Output of a DFT surrogate for materials that may not exist (not calculations):

Calculations on the Ti-terminated 211 MAX-structured Ti₂SC(0001)–Ir(111) interface with ML-r²SCAN+rVV10 (remark: this method failed a lab check) yield a work of separation W_sep of 6.02 J/m2.
With ML-r²SCAN with HSE06 band edges, we obtain for a Zr₅Pb₃/Ga₂AsSb(110) Schottky junction (remark: this method failed a lab check) a Φ_Bn of 0.05 eV.
Calculations on rhombohedral Mg₅GeSb₂ in R3̄m with ML-r²SCAN+rVV10 yield a formation enthalpy of -0.43 eV/atom.
Calculations on triclinic Ba₂Sr₉CaTe₆O₂₄ in P1 with ML-HSE06 yield a predicted bandgap of 3.77 eV.
Calculations on hexagonal In₂LaAl₆ in P6/mmm with ML-r2SCAN yield a predicted bandgap of 0.00 eV.
With ML-r2SCAN, we obtain for the AlMg/a-HfSiO₄ interface (remark: a learned potential made the glass; this method failed a lab check) an effective work function of 3.71 eV.
Calculations on monoclinic MoO₂(101̄)/Ge₄As₂Te₇(0001) with ML-r²SCAN+rVV10 with HSE06 band edges (remark: this method failed a lab check) yield a Φ_Bn of 0.35 eV.
Calculations on (Ce,Pm)O_x-inserted amorphous SiO₂/HfO₂ (inserted cations: 50% Ce, 50% Pm) with ML-r2SCAN (remark: a learned potential made the glass; this method failed a lab check; the HfO2 is largely crystalline) yield a threshold voltage shift of -0.506 V.
With ML-r²SCAN+rVV10, we obtain for orthorhombic CrAlO₂ in Pna2₁ a formation enthalpy of -2.42 eV/atom.
Calculations on the (001) surface of YRhAg in Pmma with ML-r2SCAN yield a work function Φ of 3.90 eV.
With ML-HSE06, we obtain for Pb8Sr7HfO4(O2)14 in P1 a predicted bandgap of 2.15 eV.
Calculations on interstitial Sc diffusion in monoclinic ScAs₃Se₆ in Pm (ion charge: 1, path: the easiest) with ML-HSE06 on a learned potential's paths yield an activation energy for migration of 1.03 eV.